Wherever a method is named below, the value is a machine-learned estimate of what it would give, not a calculation or measurement. Some random noise has been added.

With exchange and correlation described by estimated r2SCAN, the best-site segregation energy for Al substituting for Si at an interface site in the a-Hf0.7Ga0.3O1.85/SiGe3(001) stack (remark: an idealized interface; a learned potential made the glass) is -0.2 eV.
For an O-site vacancy adjacent to Re substituting for Ti in rutile O2Ti, the complex binding energy (neutral pair from neutral constituents, positive means attraction) at the estimated HSE06 level of theory is 1.2 eV.
In the estimated r2SCAN description of a layer of Cr(110) on a substrate of La2O3(0001) (A-type sesquioxide type) with an amount of Mg equivalent to 1/4 ML sandwiched between them (remark: not checked against measurements), the relaxed work of separation (impurity left on the energetically preferred surface) is 0.9 J m⁻².
The estimated HSE06 functional places the pairing energy (positive if bound) for neutral defects for As on P's site next to interstitial S in zinc-blende InP (F-43m) at about 0.13 eV.
According to estimated HSE06, the binding energy (positive if they attract) (between neutral defects) for Al on Ge's site next to interstitial Co in alpha-quartz GeO2 (P3121) equals 5.29 eV.
[estimated HSE06] The complex binding energy (positive if bound) for neutral pair from neutral constituents for the complex formed by Mg incorporated on the Ga sublattice and a Cr interstitial (Mg_{Ga}–Crᵢ) in zinc-blende gallium phosphide (F4̄3m) is about 2.3 eV.
The estimated r2SCAN prediction for the minimum segregation energy (interface minus semiconductor interior, at the most favourable site) of a single Hf interstitial placed at the Pt2Si-on-Si(111) interface (remark: an idealized interface) is -2.94 eV.
For the Mo/SiGe(110) interface with a substitutional N atom (remark: an idealized interface), estimated r2SCAN gives the best-site segregation energy as -2.5 eV.
Note on Mo(110) deposited over 1.1e15 H atoms per square centimetre on Mo-terminated Mo2B(001) (CuAl2 type) (remark: not checked against measurements): relaxed work of separation (cost per unit area of detaching the film, with the impurity on the more favourable face) with estimated r2SCAN is 3.55 J m⁻².
With the estimated HSE06 functional, the pair binding energy for neutral defects (energy released on pairing) for interstitial Hf next to a substitutional Se impurity at the N site in h-boron nitride (P63/mmc) works out to about 0.9 eV.
Based on estimated HSE06, the pairing energy for neutral defects (positive means attraction) for the complex formed by the Ag interstitial and Hf on the Be site in wurtzite BeO is estimated at 0.0 eV.
Within the estimated HSE06 approximation, the Eb (neutral pair from neutral constituents, > 0 is attractive) for a nearest-neighbor v_O–v_Sc pair in cubic Sc2O3 (Ia-3) takes the value 6.34 eV.
Applied to the vacancy-dopant cluster MgV in diamond cubic silicon (Fd-3m, cubic) with the Cl interstitial attached, estimated HSE06 gives the trap binding energy (last interstitial only, all species neutral, positive if trapped) as about 3.51 eV.
